Source of all values: a machine-learned model estimating the named method's output, not calculations or measurements. Some random noise has been added.

The short answer is that the ML-estimated r2SCAN meta-GGA best-site segregation energy (interface minus semiconductor interior) for an interstitial O atom at the junction of W and Si (110) (remark: an idealized interface) is about -0.4 eV.
The ML-estimated HSE06 hybrid DFT binding energy of the complex (positive = bound) for neutral pair from neutral constituents for a zinc monovacancy next to an arsenic dopant on a zinc site (V_Zn–As_Zn) in B4 zinc oxide is about 3.86 eV.
At the ML-estimated HSE06 hybrid DFT level, the trapping energy (energy released when the neutral cluster binds one more neutral interstitial) for the vacancy-centred In4V cluster in Si with an interstitial Pd atom attached is 1.7 eV.
The association energy (positive = bound) for neutral defects obtained with ML-estimated HSE06 hybrid DFT for a P–Mn defect pair (P_O–Mn_i) in rutile germanium(IV) oxide (P42/mnm, No. 136) is 2.8 eV.
The ML-estimated r2SCAN meta-GGA prediction for the bulk-to-interface segregation energy of Mo2N on Ge (100) with interstitial Al at the interface (remark: an idealized interface) is -1.8 eV.
Result for Cu (111)/LaGaO3 (100) with B at 10.9 atoms per nm² between film and substrate (remark: not checked against measurements), ML-estimated r2SCAN meta-GGA level, relaxed separation work (lower of the values for leaving the impurity on the film or on the substrate): 1.6 J/m².
This section concerns a substitutional As atom at the interface between SrGe and Si (110) (remark: an idealized interface), whose bulk-to-interface transfer energy (dopant energy at the best interface site minus that in the semiconductor) in ML-estimated r2SCAN meta-GGA is -1.5 eV.
Within the ML-estimated HSE06 hybrid DFT approximation, the complex binding energy for neutral pair from neutral constituents (isolated defects minus complex) for Si on Al's site next to interstitial Nb in theta-Al2O3 (C2/m) takes the value 0.1 eV.
In this work, the pairing energy for neutral pair from neutral constituents (positive if bound) for Bi_{Mg}–Feᵢ in rock-salt magnesia at the ML-estimated HSE06 hybrid DFT level is 2.6 eV.
For Cd on Ge's site next to Ru on Ge's site in diamond-cubic Ge (Fd-3m), we find the ML-estimated HSE06 hybrid DFT complex binding energy (neutral defects, > 0 is attractive) to be 0.30 eV.
Evaluating the interface segregation energy for one Pt atom in an interstitial position at an interface site in the ZrGe2/Si (100) stack (remark: an idealized interface) with ML-estimated r2SCAN meta-GGA gives -2.1 eV.
In the case of a layer of TiAl (101) on a substrate of La2SiO5 (-101) with B at a dose of 1.2e15 cm^-2 sandwiched between them (remark: not checked against measurements), the work of separation after relaxation from ML-estimated r2SCAN meta-GGA is about 0.80 J/m².
